Estimated by a model fitted to DFT

* c-In₂O₃, defect pair of nitrogen on the oxygen site and tantalum on the indium site: surrogate hybrid DFT (HSE06) (remark: shallow levels aren't counted) trap depth E_c − E_t (6+/5+) 2.09 eV
* baddeleyite-type HfO₂, defect pair of arsenic on the oxygen site and fluorine on the oxygen site: surrogate hybrid DFT (HSE06) (remark: shallow levels aren't counted) trap depth E_c − E_t (2+/0) 3.49 eV
* alpha-Al₂O₃, defect pair of manganese on the aluminum site and nitrogen on the oxygen site: surrogate hybrid DFT (HSE06) (remark: shallow levels aren't counted) trap depth E_c − E_t (2-/3-) 0.02 eV
* w-AlN, defect pair of molybdenum on the aluminum site and silicon on the nitrogen site: ML-estimated hybrid DFT (HSE06) (remark: shallow levels aren't counted) trap depth E_c − E_t (+/0) 2.91 eV